# Properties predicted by machine learning for materials that may not exist (not calculations)

When amorphous Hf21Zr10Mg3.4O65.5 is calculated with ML-r2SCAN+rVV10 (remark: a learned potential made the glass), the formation energy per atom is -3.66 eV per atom.